{"formula": "amorphous Lu42Hf39Si19 oxide", "xc": "ML-DFT (r2SCAN)", "remark": "a learned potential made the glass", "DC dielectric constant": 14.0}
{"formula": "a-Zr–Bi–O (25.2 at.% Zr, 9.8 at.% Bi and 65 at.% O)", "xc": "ML-DFT (r2SCAN)", "remark": "a learned potential made the glass", "DC dielectric constant": 25.4}
{"formula": "a-GeSiTe (atomic ratio Ge:Si:Te = 58:22:20)", "xc": "ML-DFT (r2SCAN)", "remark": "a learned potential made the glass", "DC dielectric constant": 20.7}
{"formula": "a-GeAsSbSe (atomic ratio Ge:As:Sb:Se = 32:20:23:25)", "xc": "ML-DFT (r2SCAN)", "remark": "a learned potential made the glass", "DC dielectric constant": 24.6}